Machine-learning estimates, not calculations

B2 TbMg(100)/monoclinic Ta2O5(110) stack by ML-estimated r2SCAN+rVV10 (remark: this method failed a lab check: work of separation) => work of separation 2.73 J/m2
cubic HfN(100)/tetragonal Ga2Te5(101) stack by ML-estimated r2SCAN+rVV10 (remark: this method failed a lab check: work of separation) => work of separation 1.39 J/m2
P4/mmm BaNb4O6(100) on Pm-3m MgAu(100) by ML-estimated r2SCAN+rVV10 => work of separation 1.96 J/m2
cubic VN(100)/orthorhombic RuP2(010) stack by ML-estimated r2SCAN+rVV10 (remark: this method failed a lab check: work of separation) => work of separation 1.69 J/m2
P-62m Pt2Ge(10-11) on P6/mmm SrPd5(10-10) by ML-estimated r2SCAN+rVV10 => work of separation 3.13 J/m2
orthorhombic PtGe(101)/hexagonal MoC(11-20) stack by ML-estimated r2SCAN+rVV10 => work of separation 3.11 J/m2
trigonal BaMg2P2(0001)/trigonal BaMg2Sb2(0001) stack by ML-estimated r2SCAN+rVV10 => work of separation 0.86 J/m2
orthorhombic CrB(111)/tetragonal BiOI(001) stack by ML-estimated r2SCAN+rVV10 (remark: this method failed a lab check: work of separation) => work of separation 0.45 J/m2
hexagonal Ti5Si3(0001)/rhombohedral Sb(0001) stack by ML-estimated r2SCAN+rVV10 => work of separation 2.19 J/m2
hexagonal Be(10-10)/cubic InSb(110) stack by ML-estimated r2SCAN+rVV10 (remark: this method failed a lab check: work of separation) => work of separation 1.15 J/m2
antiperovskite Na3OCl(100)/orthorhombic Te2SO7(010) stack by ML-estimated r2SCAN+rVV10 => work of separation 0.6 J/m2
hexagonal NbAu2(10-10)/hexagonal TaSi2(0001) stack by ML-estimated r2SCAN+rVV10 => work of separation 4.55 J/m2
fcc Rh(110)/fcc Ag(111) stack by ML-estimated r2SCAN+rVV10 => work of separation 2.84 J/m2
cubic Ir(110)/orthorhombic Ru5Si3(110) stack by ML-estimated r2SCAN+rVV10 => work of separation 5.82 J/m2
β-W(110)/orthorhombic YGe(010) stack by ML-estimated r2SCAN+rVV10 => work of separation 3.29 J/m2
P6/mmm LaZn5(10-10) on F-43m ZnSe(100) by ML-estimated r2SCAN+rVV10 (remark: this method failed a lab check: work of separation) => work of separation 1.62 J/m2